Predictions of a model fitted to DFT for possibly hypothetical materials (not first-principles results).

At the ML-r2SCAN+rVV10, without spin-orbit coupling, averaged at 300 K level, orthorhombic I<sub>3</sub>PZn<sub>3</sub> [Cccm] shows a direction-averaged hole mass of 0.7 m₀.
At the ML-r2SCAN+rVV10 level, BaPbSeS [P63mc] shows an effective mass of a hole (m*<sub>h</sub>) of 0.6 m₀.
At the ML-DFT-r2SCAN level, monoclinic As<sub>2</sub>Cu<sub>2</sub>GeRa<sub>4</sub>S<sub>7</sub> [Cc] shows an effective mass of a hole (m*<sub>h</sub>) of 3.2 m₀.
At the ML-r2SCAN+rVV10 level, orthorhombic Fr<sub>2</sub>InKP<sub>2</sub> [Ibam] shows an effective mass of a hole (m*<sub>h</sub>) of 1.3 m₀.
According to ML-r2SCAN+U, trigonal Ni<sub>6</sub>O<sub>9</sub>Sc<sub>2</sub> [P-31m] has an effective mass of a hole (m*<sub>h</sub>) of 2.5 m₀.
At the ML-r2SCAN+rVV10 level, rhombohedral Al<sub>3</sub>Br<sub>12</sub>Ce<sub>5</sub> [R-3c] shows an effective mass of a hole (m*<sub>h</sub>) of 14 m₀.
According to ML-r2SCAN+U, rhombohedral BaCr<sub>2</sub>MgO<sub>8</sub> [R-3] has an effective mass of a hole (m*<sub>h</sub>) of 4 m₀.
According to ML-DFT-r2SCAN, triclinic CdMg<sub>3</sub>S<sub>16</sub>Y<sub>8</sub> [P1] has an effective mass of a hole (m*<sub>h</sub>) of 1.6 m₀.
At the ML-r2SCAN+rVV10 level, monoclinic C<sub>8</sub>H<sub>14</sub>Cl<sub>2</sub>Cu<sub>2</sub>N<sub>4</sub>O<sub>2</sub> [P2<sub>1</sub>/c] shows an effective mass of a hole (m*<sub>h</sub>) of 18 m₀.
At the ML-DFT-r2SCAN level, rhombohedral Ga<sub>5</sub>O<sub>12</sub>Y [R-3m] shows an effective mass of a hole (m*<sub>h</sub>) of 3.1 m₀.
At the ML-r2SCAN+rVV10 level, C14H12CuN6NiO2 [C2/c] shows an effective mass of a hole (m*<sub>h</sub>) of 14 m₀.
According to ML-r2SCAN+rVV10, orthorhombic AlAs<sub>3</sub>Ba<sub>3</sub> [Pnma] has an effective mass of a hole (m*<sub>h</sub>) of 1.0 m₀.
According to ML-r2SCAN+rVV10, Ag2MgGeO4 [Pca21] has an effective mass of a hole (m*<sub>h</sub>) of 5 m₀.
At the ML-DFT-r2SCAN level, monoclinic Be<sub>5</sub>O<sub>7</sub>Zn<sub>2</sub> [C2] shows an effective mass of a hole (m*<sub>h</sub>) of 2.1 m₀.
At the ML-r2SCAN+rVV10, without spin-orbit coupling, averaged at 300 K, over all directions level, monoclinic Ag<sub>3</sub>Bi<sub>7</sub>O<sub>12</sub> [C2/m] shows a direction-averaged hole mass of 3 m₀.
At the ML-DFT-r2SCAN level, monoclinic BBr<sub>4</sub>KO<sub>12</sub>S<sub>4</sub> [Cc] shows an effective mass of a hole (m*<sub>h</sub>) of 16 m₀.
At the ML-r2SCAN+rVV10 level, NaTlCa2Br6 [R3] shows an effective mass of a hole (m*<sub>h</sub>) of 4 m₀.
According to ML-DFT-r2SCAN, monoclinic dicesium lithium hexacyanochromate(III) [P2<sub>1</sub>/c] has an effective mass of a hole (m*<sub>h</sub>) of 13 m₀.
According to an ML model of a calculation of effective masses (r2SCAN on HSE06's structure, without spin-orbit coupling), cubic MnTe<sub>4</sub>Zn<sub>3</sub> [P-43m] has a direction-averaged hole mass of 0.7 m₀.
According to ML-r2SCAN+rVV10, triclinic Au<sub>4</sub>H<sub>18</sub>I<sub>4</sub>N<sub>6</sub>O<sub>16</sub> [P-1] has an effective mass of a hole (m*<sub>h</sub>) of 3 m₀.
At the ML-r2SCAN+U+rVV10 level, monoclinic Cl<sub>6</sub>IMnRb [Cm] shows an effective mass of a hole (m*<sub>h</sub>) of 3.2 m₀.
At the ML-r2SCAN+rVV10, averaged at 300 K level, InHfSbO6 [P-31c] shows a direction-averaged hole mass of 4 m₀.
According to ML-r2SCAN+rVV10, Sn6Te2Se3S [P3] has an effective mass of a hole (m*<sub>h</sub>) of 0.29 m₀.
At the ML-r2SCAN+U+rVV10 level, tetragonal Br<sub>5</sub>MnRb<sub>3</sub> [I4/mcm] shows an effective mass of a hole (m*<sub>h</sub>) of 5 m₀.